At the ML-r²SCAN+U and HSE06 level, rhombohedral Ba$_2$CeMoO$_6$ [R3] shows an electronic permittivity of 5.4. At the ML-r²SCAN+U level, orthorhombic MnZrO$_3$ [Pnma] shows a formation energy of -3.1 eV/atom.